Estimated by a model fitted to DFT

Within ML-estimated HSE, the P_Si–Li_i center in 4H-SiC [P63mc] (remark: shallow levels aren't counted) is found to have an E_CBM - E(+2/0) of 0.74 eV.
The Zn_Zr–Mn_i center in baddeleyite (ZrO2) was studied in estimated HSE (remark: shallow levels aren't counted), where its E_CBM - E(+2/+1) equals 3.41 eV.
Within surrogate HSE, the C_O–W_Ga center in monoclinic Ga2O3 (remark: shallow levels aren't counted) is found to have an E_CBM - E(+7/+6) of 3.09 eV.
Within estimated HSE, the Be_C–Te_C center in diamond (C) (remark: shallow levels aren't counted) is found to have an E_CBM - E(+2/+1) of 4.65 eV.
The Sc_Si–H_i center in quartz (SiO2) [P3221] was studied in ML-HSE (remark: shallow levels aren't counted), where its E_CBM - E(0/−2) equals 1.43 eV.
The C_Si–P_Si center in c-Si was studied in ML-HSE (remark: shallow levels aren't counted), where its E_CBM - E(0/−1) equals 0.25 eV.
The Cl_P–O_P center in zinc-blende InP [F-43m] was studied in estimated HSE (remark: shallow levels aren't counted), where its E_CBM - E(+3/+1) equals 0.72 eV.
The Mg_Mo–Mo_S center in molybdenite (MoS2) [P63/mmc] was studied in ML-predicted HSE (remark: shallow levels aren't counted), where its E_CBM - E(−1/−2) equals 0.39 eV.